Rough figures, taken from calculations and perturbed at random

hafnon, HfSiO4, nearest-neighbour pair of an interstitial H atom and a vacancy on the O sublattice
functional: approximate HSE06
remark: the atom fills the vacancy
+3/+1 transition level relative to the CBM (downward): 5.07 eV

HfZrO4 [Pc], complex of gallium replacing a hafnium atom and tantalum at a hafnium site, an ordered alloy
functional: approximate HSE06
-1/-2 level relative to the VBM: 5.34 eV

La2O3 [P-3m1], S hopping via vacancies, hexagonal, on O's site, paired with a vacancy of O, charge 0
functional: approximate r2SCAN
remark: At the highest saddle the closed shell isn't the lowest electronic state; In r2SCAN a state with 2 unpaired electrons is lower at the lowest form or the saddle, and no path was calculated in it
energy barrier for diffusion (excluding formation) (within the (0 0 1) plane): 3.44 eV

α-Al2O3 [R-3c], single Ga atom replacing Al with the C_Al substitutional defect as its nearest neighbour
functional: approximate HSE06
remark: C_Al–Ga_Al(-4) has rearranged away from the named sites; the host may rearrange around C_Al–Ga_Al(-4); C_Al–Ga_Al(-4) may not be converged; C_Al–Ga_Al(-5) can rearrange into a lower defect; C_Al–Ga_Al(-5) has rearranged away from the named sites; the host may rearrange around C_Al–Ga_Al(-5); some electrons of C_Al–Ga_Al(-5) may be the host's own; C_Al–Ga_Al(-5) may not be converged
energy of the -4/-5 transition below the conduction band bottom: -0.02 eV

monoclinic HfO2 [P21/c], first-neighbour pair formed by N occupying one O site and C at a site normally held by O
functional: approximate HSE06
remark: a level of C_O–N_O may be missing
binding energy (positive if they attract) (C_O(+2) + N_O(-1) → C_O–N_O(+1)): 1.96 eV

wurtzite GaN [P63mc], S on the N sublattice in the first coordination shell of one Ge atom in place of a host Ga atom
functional: approximate HSE06
remark: at or just beyond a band edge in HSE06
ε(+2/0) − E_V: 2.71 eV

Ga2O3, +1 state of Li_int, β-phase
functional: approximate HSE06
diffusion barrier (along [0 1 0]): 0.23 eV

silicon, one Zn atom in place of a host Si atom next to substitutional Zn on the Si site
functional: approximate HSE06
defect-pair binding energy for Zn_Si(0) + Zn_Si(0) → Zn_Si–Zn_Si(0): 1.68 eV

GaP, S_P–V_P pair in the +2 charge state, zinc-blende
functional: approximate r2SCAN
remark: The guest and the vacancy have formal charges of one sign, so they may repel, and be kept together only by the definition
migration energy (in all three dimensions): 2.34 eV

wurtzite AlN, Ga substituting for Al next to Ge replacing an Al atom
functional: approximate HSE06
defect-pair binding energy for Ga_Al(0) + Ge_Al(-1) → Ga_Al–Ge_Al(-1): -0.21 eV

diamond (C), S_C-Si_C pair
functional: approximate HSE06
transition level below conduction band (+2/+1): 2.57 eV

rutile GeO2, interstitially diffusing P carrying total charge +3
functional: approximate r2SCAN
kinetic barrier to long-range diffusion (in all three dimensions): 2.76 eV

4H-SiC, complex of a single S atom replacing C and a vacant Si site at nearest-neighbour separation
functional: approximate HSE06
remark: S_C–v_Si can rearrange into a lower defect
-1/-2 thermodynamic level below the CBM: 0.9 eV

tetragonal SrTiO3 [I4/mcm], one Mg atom in place of a host Ti atom paired with the Al_Ti substitutional defect at nearest-neighbour distance
functional: approximate HSE06
remark: sensitive to the host's soft mode; the perfect host can distort, which the reference lacks
binding energy (positive if they attract) (Al_Ti(-1) + Mg_Ti(-2) → Al_Ti–Mg_Ti(-3)): -0.51 eV